{"compound": "CuAlTe2S6", "space_group": "R3, rhombohedral", "method": "ML-r²SCAN+rVV10 and r²SCAN", "αe": 0.93}